Crystal; Space group; Case; Method; Remark; Result
SiO₂-PbO-MgO glass (18 mol% PbO and 14 mol% MgO, balance SiO₂); -; -; ML-r2SCAN+rVV10; a learned potential made the glass; density 3.60 g/cm³
NiSi₂/3C-SiC(001) stack; -; -; ML-r2SCAN meta-GGA; -; interface energy 1.55 J/m²
GaAsSb (Sb content 62.5%)/AlAs heterojunction, coherently strained to (001)-oriented InP; -; -; ML-HSE06 + SOC; this method failed a lab check; electron barrier from the first layer into the second 0.02 eV
Yb₂Te₄SeO₁₄; P1̄, #2; -; ML-r2SCAN meta-GGA; -; estimated band gap 0.65 eV
lutetium hafnate (Lu₂Hf₂O₇); C2/m, #12; H at an interstitial site (Hᵢ); an ML model of the study of a defect (r2SCAN, against HSE06's band edges, with one trapped carrier's self-interaction removed); further charges may be stable; defect's formation energy in mid-gap, under the growth that favours it 0.72 eV
R-3m PtCoO2(0001) on R-3m BaGeF6(10-10); -; -; ML-r2SCAN+rVV10 with HSE06 band edges; this method failed a lab check; electron barrier 2.19 eV
Mg6Be4Nb3Ge10N25; P21; -; ML-r2SCAN meta-GGA; -; energy of formation -0.74 eV per atom
BrH₄Gd(C₂O₄)₂·H₂O; P2/c, #13; -; ML-r2SCAN+rVV10; -; bulk modulus 31.4 GPa
CaRh₅; P6/mmm, #191; -; ML-r2SCAN meta-GGA; -; resistivity at 300 K 27.6 μΩ cm
Pm-3m SrMg(110) on P63/mmc Ru(0001); -; -; ML-r2SCAN+rVV10; this method failed a lab check; work of separation 2.66 J/m²
Li₂Mg₄ScAlS₈; Pmma, #51; -; ML-evGW0; -; estimated band gap 4.18 eV
CdAl2S4; Pnma; (112) surface, from the bulk band edges; ML-r2SCAN+rVV10; -; ionization potential 7.12 eV
amorphous Ti85Sr11W4 oxide; -; -; ML-r2SCAN meta-GGA; a learned potential made the glass; static dielectric constant 28.3
As16OC15; Fmm2; -; ML-r2SCAN meta-GGA; -; estimated band gap 1.06 eV
Hf₅Cu₂Ni₅Pd₃Au₅; R3, #146; -; ML-r2SCAN meta-GGA; -; estimated band gap 0.00 eV
β-Ga₂O₃/β-(Al₀.₇₅Ga₀.₂₅)₂O₃ heterojunction, coherently strained to (001)-oriented β-In₀.₅Ga₁.₅O₃; -; -; an ML model of a dielectric-dependent hybrid + SOC; this method failed a lab check; hole barrier from the first layer into the second 0.30 eV